Estimated by a model fitted to DFT

compound	symmetry	system	theory	result
cubic Y2O3	Ia-3	Ag on Y's site next to Al on Y's site	ML-hybrid DFT (HSE06)	pair binding energy for Ag_Y⁰ + Al_Y⁰ ⇌ (Ag_Y–Al_Y)⁰ (energy cost of separating the pair) 1.01 eV
wurtzite aluminum nitride	P6₃mc, hexagonal	Cl_N-Zr_Al pair	ML-estimated hybrid DFT (HSE06)	pair binding energy for Cl_N⁺ + Zr_Al⁰ ⇌ (Cl_N–Zr_Al)⁺ (energy cost of separating the pair) 1.56 eV
rutile germanium dioxide	-	C_O-K_Ge pair	ML-estimated hybrid DFT (HSE06)	pair binding energy for neutral pair from neutral constituents (energy cost of separating the pair) 5.49 eV
wurtzite gallium nitride	-	Ba_Ga-F_N pair	estimated hybrid DFT (HSE06)	pair binding energy for EF at the VBM (energy cost of separating the pair) 0.7 eV
zinc-blende GaAs	F-43m	O on As's site next to interstitial K	ML-hybrid DFT (HSE06)	pair binding energy for O_As⁻ + Kᵢ⁺ ⇌ (O_As–Kᵢ)⁰ (energy cost of separating the pair) 0.9 eV
monoclinic HfO2	P21/c	Mg on Hf's site next to Si on O's site	ML-estimated hybrid DFT (HSE06)	pair binding energy for Mg_Hf²⁻ + Si_O²⁻ ⇌ (Mg_Hf–Si_O)⁴⁻ (energy cost of separating the pair) -0.76 eV
beta-Ga2O3	C2/m	F on O's site next to interstitial F	ML-hybrid DFT (HSE06)	pair binding energy for neutral pair from neutral constituents (energy cost of separating the pair) 3.97 eV
4H-silicon carbide	P6₃mc, hexagonal	Pt_Si-Nᵢ pair	ML-predicted hybrid DFT (HSE06)	pair binding energy for neutral pair from neutral constituents (energy cost of separating the pair) 1.5 eV
diamond-cubic germanium	Fd3̄m, cubic	Sb_Ge-Liᵢ pair	ML-predicted hybrid DFT (HSE06)	pair binding energy for neutral pair from neutral constituents (energy cost of separating the pair) -0.08 eV
zinc-blende Si₀.₅Ge₀.₅	-	Be_Ge-O_Ge pair, chemically ordered alloy	ML-hybrid DFT (HSE06)	pair binding energy for Be_Ge²⁻ + O_Ge⁺ ⇌ (Be_Ge–O_Ge)⁻ (energy cost of separating the pair) 0.79 eV
ordered Hf₀.₅Zr₀.₅O₂	Pc, monoclinic	Na_Zr-Sc_Hf pair, chemically ordered alloy	ML-estimated hybrid DFT (HSE06)	pair binding energy for Na_Zr⁺ + Sc_Hf⁰ ⇌ (Na_Zr–Sc_Hf)⁺ (energy cost of separating the pair) 0.86 eV
diamond cubic silicon	Fd3̄m, cubic	Mg_Si-Zn_Si pair	ML-predicted hybrid DFT (HSE06)	pair binding energy for Mg_Si⁰ + Zn_Si⁻ ⇌ (Mg_Si–Zn_Si)⁻ (energy cost of separating the pair) 1.78 eV
CuAu-I ordered In₀.₅Ga₀.₅As	-	F_As-Si_In pair, chemically ordered alloy	estimated hybrid DFT (HSE06)	pair binding energy for F_As²⁺ + Si_In⁺ ⇌ (F_As–Si_In)³⁺ (energy cost of separating the pair) -0.23 eV
InGaZnO4	P2/m	Na on Ga's site next to a vacancy of Zn, an ordered alloy	ML-estimated hybrid DFT (HSE06)	pair binding energy for Na_Ga²⁻ + Vac_Zn²⁻ ⇌ (Na_Ga–Vac_Zn)⁴⁻ (energy cost of separating the pair) -1.26 eV
zinc-blende gallium phosphide	F4̄3m, cubic	Li_Ga-Zn_Ga pair	ML-predicted hybrid DFT (HSE06)	pair binding energy for EF at midgap (energy cost of separating the pair) -0.72 eV
bixbyite indium oxide	Ia3̄, cubic	Hf_In-Si_O pair	ML-predicted hybrid DFT (HSE06)	pair binding energy for Hf_In⁺ + Si_O⁰ ⇌ (Hf_In–Si_O)⁺ (energy cost of separating the pair) 0.09 eV
alpha-alumina	R3̄c, rhombohedral	Fe_Al-In_Al pair	estimated hybrid DFT (HSE06)	pair binding energy for Fe_Al²⁻ + In_Al⁰ ⇌ (Fe_Al–In_Al)²⁻ (energy cost of separating the pair) 0.27 eV
A-lanthanum oxide	-	Ta_La-Zn_La pair	ML-predicted hybrid DFT (HSE06)	pair binding energy for EF at the CBM (energy cost of separating the pair) 0.02 eV
fluorite ceria	-	Na_Ce-Zr_Ce pair	estimated hybrid DFT (HSE06)	pair binding energy for Na_Ce³⁻ + Zr_Ce⁰ ⇌ (Na_Ce–Zr_Ce)³⁻ (energy cost of separating the pair) 0.31 eV
zinc-blende GaSb	F-43m	Sb on Ga's site next to Se on Sb's site	estimated hybrid DFT (HSE06)	pair binding energy for Sb_Ga⁰ + Se_Sb⁺ + 2 e⁻ ⇌ (Sb_Ga–Se_Sb)⁻ (energy cost of separating the pair) 0.77 eV
tetragonal rutile tin dioxide	-	N_O-Ni_Sn pair	ML-predicted hybrid DFT (HSE06)	pair binding energy for N_O³⁺ + Ni_Sn⁰ ⇌ (N_O–Ni_Sn)³⁺ (energy cost of separating the pair) 3.4 eV
zinc-blende indium phosphide	-	As_In-B_In pair	ML-estimated hybrid DFT (HSE06)	pair binding energy for EF at midgap (energy cost of separating the pair) 0.08 eV
cubic Sc2O3	Ia-3	Ta on Sc's site next to Te on O's site	surrogate hybrid DFT (HSE06)	pair binding energy for Ta_Sc²⁺ + Te_O⁴⁺ ⇌ (Ta_Sc–Te_O)⁶⁺ (energy cost of separating the pair) -1.44 eV
alpha-quartz silica	P3₂21, trigonal	P_Si-Cuᵢ pair	ML-predicted hybrid DFT (HSE06)	pair binding energy for P_Si⁺ + Cuᵢ⁻ ⇌ (P_Si–Cuᵢ)⁰ (energy cost of separating the pair) 2.72 eV
zinc-blende BN	-	complex of copper on the boron site and gallium on the boron site	ML-hybrid DFT (HSE06)	pair binding energy for Cu_B⁺ + Ga_B⁰ ⇌ (Cu_B–Ga_B)⁺ (energy cost of separating the pair) 0.15 eV
zinc-blende AlAs	F-43m	interstitial Na next to interstitial vanadium (V, which isn't a vacancy)	ML-hybrid DFT (HSE06)	pair binding energy for neutral pair from neutral constituents (energy cost of separating the pair) 0.39 eV
ZnTe	F-43m	vacancy of Zn next to interstitial Ni	ML-estimated hybrid DFT (HSE06)	pair binding energy for Vac_Zn²⁻ + Niᵢ⁰ ⇌ (Vac_Zn–Niᵢ)²⁻ (energy cost of separating the pair) 0.38 eV
β-Si3N4	P63/m	Sn on Si's site next to Sn on Si's site	ML-estimated hybrid DFT (HSE06)	pair binding energy for Sn_Si²⁻ + Sn_Si⁰ ⇌ (Sn_Si–Sn_Si)²⁻ (energy cost of separating the pair) 0.15 eV
anatase TiO2	I41/amd	Ag on Ti's site next to B on Ti's site	ML-hybrid DFT (HSE06)	pair binding energy for Ag_Ti⁰ + B_Ti⁻ ⇌ (Ag_Ti–B_Ti)⁻ (energy cost of separating the pair) 0.92 eV
Cu2O	Pn-3m	Cl on O's site next to Fe on Cu's site	ML-hybrid DFT (HSE06)	pair binding energy for EF at the CBM (energy cost of separating the pair) 0.31 eV
diamond (carbon)	-	B_C-Hᵢ pair	ML-hybrid DFT (HSE06)	pair binding energy for EF at the CBM (energy cost of separating the pair) -1.33 eV
wurtzite ZnO	P63mc	Al on Zn's site next to interstitial Zn	ML-estimated hybrid DFT (HSE06)	pair binding energy for Al_Zn⁺ + Znᵢ²⁺ + 2 e⁻ ⇌ (Al_Zn–Znᵢ)⁺ (energy cost of separating the pair) -0.68 eV